Surrogate-model predictions

## YF3, Ga_F–V_F complex in charge state +5, orthorhombic
ML-predicted HSE06 results
migration barrier: 1.93 eV